These calculated values have been blurred a little, so none is exact

When a complex of the H interstitial and Hf occupying one Al site at nearest-neighbour separation in wurtzite AlN is calculated with approximate HSE06, the +2/0 charge-state transition energy above the VBM is 2.38 eV.

We ran approximate HSE06 on an interstitial H atom immediately neighbouring a vacancy on the Si sublattice in orthorhombic Si2N2O (remark: the host may rearrange around v_Si–H_i(0); v_Si–H_i(0) may not be converged; v_Si can rearrange into a lower defect) and found that its E_B (neutral) is 4.51 eV.

We ran approximate HSE06 on the Ge_Al-Zr_Al complex in alpha-Al2O3 (R-3c) and found that its ε(+2/0) above the valence band maximum is 4.58 eV.

We ran approximate HSE06 on one O atom in place of a host N atom with the H_i defect as its nearest neighbour in bulk hexagonal BN (remark: O_N–H_i(+2) is lower with its parts further apart) and found that its binding energy (positive if they attract) (Fermi level at the valence band's top) is -3.4 eV.

When a complex of substitutional silicon on the germanium sublattice and silicon at a germanium site in rutile GeO2 is calculated with approximate HSE06, the pair binding energy (Si_Ge(0) + Si_Ge(0) → Si_Ge–Si_Ge(0)) is 0.21 eV.

When Mg migration by the interstitial mechanism in C (Fd-3m) (diamond-cubic, charge +2) is calculated with approximate r2SCAN, the long-range migration barrier (in all three dimensions) is 2.31 eV.

When Si on Hf's site in Hf0.5Zr0.5O2 in hafnia's polar orthorhombic form, with Hf and Zr in alternate (001) planes is calculated with approximate HSE06 (remark: some electrons of Si_Hf(-2) may be the host's own), the ε(-1/-2) above the valence band maximum is 4.62 eV.

When a vacancy on the Ga site paired with an extra, interstitial H atom in InGaZnO4 (P2/m) (an ordered alloy) is calculated with approximate HSE06 (remark: the host may rearrange around v_Ga–H_i(+1); the host may rearrange around v_Ga(0); v_Ga can rearrange into a lower defect), the binding energy (positive if they attract) (v_Ga(0) + H_i(+1) → v_Ga–H_i(+1)) is 1.73 eV.

We ran approximate r2SCAN on Ga in interstitial configuration in the +1 charge state in LaAlO3 (rhombohedral) and found that its activation energy for migration (in all three dimensions) is 1.19 eV.

When Si at a C site beside Ga on the Si site in 4H-SiC (P63mc) is calculated with approximate HSE06 (remark: Ga_Si–Si_C(+5) can rearrange into a lower defect; Ga_Si–Si_C(+5) may not be converged; Ga_Si–Si_C can rearrange into a lower defect), the reaction energy gain for Ga_Si(0) + Si_C(+1) + 4 h⁺ → Ga_Si–Si_C(+5) is 1.63 eV.

We ran approximate HSE06 on one Mg atom in place of a host Ga atom next to Cd on the Ga sublattice in wurtzite GaN and found that its binding energy with the Fermi level at mid-gap is -0.52 eV.

When a nearest-neighbor pair of a missing Ge atom and P at a Ge site in germanium is calculated with approximate HSE06, the binding energy (positive if they attract) (P_Ge(+1) + v_Ge(-2) → P_Ge–v_Ge(-1)) is 0.76 eV.

When a complex of gallium on the arsenic site and a Li_i interstitial in zinc-blende GaAs is calculated with approximate HSE06, the binding energy in the neutral charge state is 1.26 eV.

We ran approximate HSE06 on one N atom in place of a host O atom adjacent to one Sc atom in place of a host Hf atom in monoclinic HfO2 (P21/c) and found that its complex binding energy for total charge +1 is 0.94 eV.

We ran approximate HSE06 on the -1 state of H_int in MoS2 (bulk 2H) and found that its rate-limiting migration barrier (within the (0 0 1) plane) is 0.69 eV.

When a single La atom replacing Ca immediately neighbouring an empty F lattice site in CaF2 (Fm-3m) is calculated with approximate HSE06, the charge-conserving binding energy for La_Ca(0) + v_F(-1) → La_Ca–v_F(-1) is 0.41 eV.